Machine-learning estimates for materials that may not exist (not simulated directly).

Task: estimate the ML-r2SCAN+rVV10 result for WMoTeSe2O (P3m1).
Answer: mass density 8.4 g cm⁻³

Q: What does ML-DFT (r2SCAN) give for Be4Ca2Hf5TiO18 (P-3m1)?
A: The mass density is 6.7 g cm⁻³.

Q: What does ML-DFT (r2SCAN) give for Ba2Ca2Ag8PN (P4/mmm)?
A: The mass density is 6.5 g cm⁻³.

Task: estimate the ML-DFT (r2SCAN) result for Y5Sc15In4As12Se4 (Immm).
Answer: mass density 5.3 g cm⁻³

Q: What does ML-DFT (r2SCAN) give for Ti4CoAg (P4/mmm)?
A: The mass density is 6.3 g cm⁻³.

Q: What does ML-DFT (r2SCAN) give for Sr2CuAu3Al4 (P-4m2)?
A: The mass density is 7.5 g cm⁻³.

Q: What does ML-DFT (r2SCAN) give for Mn4C3 (C2/m)?
A: The mass density is 6.4 g cm⁻³.

Q: What does ML-DFT (r2SCAN) give for La2Y12InPd12Se3 (P-62m)?
A: The mass density is 7.2 g cm⁻³.

Q: What does ML-DFT (r2SCAN) give for URh5Zn2 (I4/mmm)?
A: The mass density is 13 g cm⁻³.

Task: estimate the ML-DFT (r2SCAN) result for V3SiS6 (P6_322).
Answer: mass density 3.8 g cm⁻³

Task: estimate the ML-DFT (r2SCAN) result for Rb2GeO2(OH)2 (P-1).
Answer: mass density 3.7 g cm⁻³

Q: What does ML-DFT (r2SCAN) give for Nd5Ga3 (I4/mcm)?
A: The mass density is 6.8 g cm⁻³.

Task: estimate the ML-DFT (r2SCAN) result for YAu4Si (F-43m).
Answer: mass density 13 g cm⁻³

Q: What does ML-DFT (LDA) give for HfPtCa (Pnma)?
A: The mass density is 11 g cm⁻³.

Task: estimate the ML-DFT (r2SCAN) result for Y2ZnNi3 (Pmm2).
Answer: mass density 6.6 g cm⁻³

Q: What does ML-DFT (r2SCAN) give for Mn2Co4AlSi (P4/mmm)?
A: The mass density is 7.5 g cm⁻³.